Approximate values: calculated results with some random noise added.

With approximate r2SCAN, the upper-bound estimate of the three-dimensional migration energy barrier for Ti migration by the vacancy mechanism in La2O3 (P-3m1, hexagonal, on La's site, paired with a vacancy of La, charge -2) is about 2.92 eV.
The approximate r2SCAN value of the upper-bound estimate of the three-dimensional migration energy barrier for diffusion of interstitial K in IGZO (P2/m, No. 10, ordered crystalline, +1 charge state) (remark: r2SCAN's barrier changed by -0.36 eV from the smaller supercell to the larger, so it may not be converged in the cell's size; In r2SCAN a form with the displaced host atom further from the guest, or the host further rearranged, lies up to 0.2 eV below the lowest compact form) is 2.6 eV.
If approximate r2SCAN is used for diffusion of interstitial Ti in ordered Hf$_{0.5}$Zr$_{0.5}$O$_2$ (Pc, No. 7, ordered ferroelectric, +4 charge state) (remark: The lowest form's or the saddle's largest moves, in the smaller cell and then in HSE06, add up to over 0.8 Å, so HSE06's value is less sure), the resulting activation barrier for migration along the (0 1 0) plane (upper bound) is about 3.03 eV.
The approximate r2SCAN number for the upper-bound estimate of the three-dimensional migration energy barrier of H migration by the interstitial mechanism in Ru (P63/mmc, hcp) is about 0.89 eV.
With the approximate r2SCAN functional, the activation barrier for migration along the (0 0 1) plane (upper bound) for diffusion of interstitial Br in IGZO (P2/m, No. 10, ordered crystalline, -1 charge state) (remark: r2SCAN's barrier changed by -0.40 eV from the smaller supercell to the larger, so it may not be converged in the cell's size; In r2SCAN another form that isn't compact lies up to 0.2 eV below the one that the barrier counts from) works out to about 1.21 eV.
According to approximate r2SCAN, the upper-bound estimate of the three-dimensional migration energy barrier for diffusion of interstitial C in cobalt (P6$_3$/mmc, No. 194, hcp) equals about 1.8 eV.
When S migration by the interstitial mechanism in BeO (P63mc, wurtzite, charge +2) is treated with approximate r2SCAN, the activation barrier for migration along the (0 0 1) plane (upper bound) is about 1.14 eV.
System: diffusion of interstitial Zr in ordered In$_{0.5}$Ga$_{0.5}$As (P$\bar{4}$m2, No. 115, ordered zinc-blende, +2 charge state); functional: approximate r2SCAN; upper-bound estimate of the three-dimensional migration energy barrier: 1.18 eV.
The entry for Hf migration by the interstitial mechanism in MoS2 (P63/mmc, bulk 2H, charge 0) (remark: In r2SCAN a form with the displaced host atom further from the guest, or the host further rearranged, lies up to 0.3 eV below the lowest compact form; If the spin changes on the way, to 2 unpaired electrons, the barrier in r2SCAN could be as low as 1.14 eV) records the approximate r2SCAN upper-bound estimate of the three-dimensional migration energy barrier as about 2.6 eV.
Here the upper-bound estimate of the three-dimensional migration energy barrier for the Ge–vacancy pair moving on the Al sublattice in aluminum oxide (C2/m, No. 12, θ-phase, -2 charge state) is given by approximate r2SCAN as about 3.10 eV.
Approximate r2SCAN predicts the upper-bound estimate of the three-dimensional migration energy barrier for Au migration by the vacancy mechanism in TaN (P-6m2, WC-type, on Ta's site, paired with a vacancy of Ta) to be about 3.9 eV.
If you need the upper-bound estimate of the three-dimensional migration energy barrier for diffusion of interstitial C in nickel monosilicide (Pnma, No. 62, orthorhombic), approximate r2SCAN gives about 1.23 eV.
